{"formula": "V₁₁Al₄", "sg": "P4₂/mnm", "xc": "ML-DFT-r2SCAN", "44 component of the elastic stiffness tensor in Voigt notation [GPa]": 73.6}
{"formula": "VFe64Si63", "sg": "Pm-3m", "xc": "ML-DFT-r2SCAN", "reflectance at 450 nm [%]": 48.9}
{"formula": "Er₁₂Nb₈Sb₁₅", "sg": "I4̄3d", "xc": "ML-DFT-r2SCAN", "remark": "probably metallic, and in good metals electrons carry most of the heat", "κ_ph,min [W m⁻¹ K⁻¹]": 0.611}
{"formula": "U₂Mn₂NbCr₂Ag", "sg": "P3m1", "xc": "ML-DFT-r2SCAN", "visible transmittance T_vis at a film thickness of 10 nm [%]": 17.5}
{"formula": "ZrTiSi₂O₈", "sg": "P1̄", "xc": "ML-DFT-r2SCAN", "zero-point energy [meV atom⁻¹]": 90}
{"formula": "LaNi2Zn2", "sg": "I4/mmm", "xc": "ML-DFT-r2SCAN", "11 component of the elastic stiffness tensor in Voigt notation [GPa]": 128}
{"formula": "Au₂Sn", "sg": "I4/mmm", "xc": "ML-DFT-r2SCAN", "imaginary part of the dielectric constant due to interband transitions at 1.25 eV": 33.9}
{"formula": "Y6BaSi2Se14", "sg": "P21", "xc": "ML-DFT-HSE06", "sub-bandgap reflectance": 0.200}